formula	symmetry	method	E$_{coh}$ per atom [eV atom⁻¹]
Mg$_3$Al$_{12}$In$_8$Ge$_2$S$_{35}$	Pmmn, orthorhombic	ML-r²SCAN+rVV10	4.2
C$_{10}$H$_8$CdBr$_2$I$_2$N$_2$	P2$_1$/c, monoclinic	ML-r²SCAN+rVV10	4.6
MnCuCdAs$_2$ (manganese copper cadmium arsenide)	P2$_1$/c, monoclinic	ML-r²SCAN+rVV10	3.2
Sc5RhAl4	P4/mmm	ML-r2SCAN meta-GGA	4.6
Sr4Ni2Ag5	P2/m	ML-r2SCAN meta-GGA	2.9
SiAsBrF$_3$	Pnma, orthorhombic	ML-r²SCAN+rVV10	4.2
intermetallic Ba$_2$LaCu$_4$	R$\bar{3}$m, rhombohedral	ML-r²SCAN+rVV10	3.6
intermetallic Zr$_4$Mg$_5$Ga$_2$	P2/m, monoclinic	ML-r2SCAN meta-GGA	3.6